Predictions of a model fitted to DFT

- rhombohedral Sc₁₂AlGa₂Ir₄Pt₂ [R3̄m]: ML-r²SCAN absorption of a small sphere in water (400 to 700 nm) 16 μm²/μm³
- Ba2Sr4Zn9In3Ga12 [F-43m]: ML-r²SCAN absorption of a small sphere in water (400 to 700 nm) 11 μm²/μm³
- NbGe5 [F-43m]: ML-r²SCAN absorption of a small sphere in water (400 to 700 nm) 8.8 μm²/μm³
- LiPd2S4 [Fd-3m]: ML-r²SCAN absorption of a small sphere in water (400 to 700 nm) 17 μm²/μm³
- orthorhombic CaLa₂Mg₃Ga₇Fe [Cmcm]: ML-r²SCAN absorption of a small sphere in water (400 to 700 nm) 13 μm²/μm³
- trigonal Mo₄N₂H [P3̄m1]: ML-r²SCAN absorption of a small sphere in water (400 to 700 nm) 11 μm²/μm³
- rhombohedral Sr₃Pt₂In₄ [R3]: ML-r²SCAN absorption of a small sphere in water (400 to 700 nm) 23 μm²/μm³
- Sc2RhZn3 [P63/mmc]: ML-r²SCAN absorption of a small sphere in water (400 to 700 nm) 18 μm²/μm³
- orthorhombic Ca₃Ga₃Si₂ [Cmcm]: ML-r²SCAN absorption of a small sphere in water (400 to 700 nm) 13 μm²/μm³
- tetragonal SrAg₂Au₂ [P4/mmm]: ML-r²SCAN absorption of a small sphere in water (400 to 700 nm) 33 μm²/μm³
- tetragonal AlMn₈ [I4/mmm]: ML-r²SCAN absorption of a small sphere in water (400 to 700 nm) 16 μm²/μm³
- tetragonal Fe₂IrPdSi₂ [P4mm]: ML-r²SCAN absorption of a small sphere in water (400 to 700 nm) 13 μm²/μm³
- hexagonal Al₂Si [P6̄2m]: ML-r²SCAN absorption of a small sphere in water (400 to 700 nm) 3.8 μm²/μm³
- Si3P2Rh20Au15 [P-6m2]: ML-r²SCAN absorption of a small sphere in water (400 to 700 nm) 17 μm²/μm³
- Ca2GaGe2 [P4/mbm]: ML-r²SCAN absorption of a small sphere in water (400 to 700 nm) 15 μm²/μm³
- rhombohedral Mg₂Pd₄ZnSb [R3̄m]: ML-r²SCAN absorption of a small sphere in water (400 to 700 nm) 27 μm²/μm³
- rhombohedral Mg₃Tl₃Au [R3̄m]: ML-r²SCAN absorption of a small sphere in water (400 to 700 nm) 11 μm²/μm³
- orthorhombic Ho₄GaCo₃GeRh₃ [Cmm2]: ML-r²SCAN absorption of a small sphere in water (400 to 700 nm) 15 μm²/μm³
- monoclinic Ti₉ZnP₂Rh₆ [P2₁/m]: ML-r²SCAN absorption of a small sphere in water (400 to 700 nm) 12 μm²/μm³
- LaSeSb2 [P4/mmm]: ML-r²SCAN+rVV10 absorption of a small sphere in water (400 to 700 nm) 22 μm²/μm³
- tetragonal ScIn₄Sn₅ [P4/mmm]: ML-r²SCAN absorption of a small sphere in water (400 to 700 nm) 7.3 μm²/μm³
- trigonal Ru₂B₃ [P3̄m1]: ML-r²SCAN absorption of a small sphere in water (400 to 700 nm) 11 μm²/μm³
- Au2InSb2 [P-3m1]: ML-r²SCAN+rVV10 absorption of a small sphere in water (400 to 700 nm) 11 μm²/μm³
- CeMg2Si2 [P4/mmm]: ML-r²SCAN absorption of a small sphere in water (400 to 700 nm) 13 μm²/μm³
- tetragonal ZnPtCuSi₂ [P4/nmm]: ML-r²SCAN absorption of a small sphere in water (400 to 700 nm) 15 μm²/μm³
- monoclinic VAg₂Pt₂ [C2/m]: ML-r²SCAN absorption of a small sphere in water (400 to 700 nm) 11 μm²/μm³
- NbNiRu [P21/m]: ML-r²SCAN absorption of a small sphere in water (400 to 700 nm) 7.7 μm²/μm³
- tetragonal LaNi₄Zn₃ [P4/mmm]: ML-r²SCAN absorption of a small sphere in water (400 to 700 nm) 18 μm²/μm³
- Zn8Ga [I4/mmm]: ML-r²SCAN absorption of a small sphere in water (400 to 700 nm) 7.0 μm²/μm³
- hexagonal In₂Rh₁₂Ge₇ [P6̄]: ML-r²SCAN absorption of a small sphere in water (400 to 700 nm) 16 μm²/μm³
- La2Zn3InAl4 [P-4m2]: ML-r²SCAN absorption of a small sphere in water (400 to 700 nm) 11 μm²/μm³
- orthorhombic Ca₂₇Hf₃Cu₆Si₁₈Pd₂ [Pmm2]: ML-r²SCAN absorption of a small sphere in water (400 to 700 nm) 18 μm²/μm³